Surrogate-model predictions

Q: What does ML-HSE06 give for the first-neighbour pair formed by Fe substituting for In and the Mo_In substitutional defect in bixbyite In2O3?
A: The binding energy of the complex formed via Fe_In(0) + Mo_In(+2) → Fe_In–Mo_In(+2) is 0.56 eV.

Q: What does ML-HSE06 give for the Ge_Si-Mn_Si complex in hafnon, HfSiO4?
A: The binding energy (positive if they attract) (between neutral defects) is 0 eV.

Task: estimate the estimated r2SCAN result for vacancy-assisted In on Ag sites (with V_Ag) in Ag (fcc).
Answer: rate-limiting migration barrier 0.81 eV

Q: What does ML-estimated HSE06 give for the first-neighbour pair formed by a vacancy on the O sublattice and a single P atom replacing Hf in monoclinic HfO2?
A: The binding energy of the complex formed via P_Hf(-2) + v_O(0) → P_Hf–v_O(-2) is 1.68 eV.

Q: What does ML-predicted r2SCAN give for Sn interstitial [+4] in GaAs (zinc-blende)?
A: The migration barrier is 2.05 eV.

Q: What does ML-r2SCAN give for interstitially diffusing Ru in the 0 charge state in GaP [F-43m] (zinc-blende)?
A: The migration barrier is 0.96 eV.

Task: estimate the ML-HSE06 result for Hf occupying one Al site as a nearest neighbour of substitutional Sn on the Al site in α-Al2O3.
Answer: equilibrium binding energy at the conduction band's bottom 1.09 eV

Q: What does surrogate r2SCAN give for interstitial P atoms in charge state -1 in ZnTe (zinc-blende)?
A: The migration barrier is 0.72 eV.

Q: What does surrogate HSE06 give for the In_Ge-Cu_i pair in rutile GeO2 [P42/mnm]?
A: The Fermi-level-dependent binding energy at the valence band's top is 0.82 eV.

Q: What does estimated HSE06 give for C in place of one N atom paired with Ca in place of one Ga atom in wurtzite GaN (remark: shallow levels aren't counted)?
A: The transition level above valence band (+2/0) is 0.8 eV.

Task: estimate the surrogate HSE06 result for the nearest-neighbour configuration of Al at a site normally held by Y and a single La atom replacing Y in cubic Y2O3 [Ia-3] (remark: shallow levels aren't counted).
Answer: +1/0 ionization level above the VBM 0.89 eV

Task: estimate the ML-estimated HSE06 result for Li at an interstitial site paired with As at a site normally held by O at nearest-neighbour distance in β-Ga2O3.
Answer: binding energy for E_F pinned at the host's own trapped hole's level -1.33 eV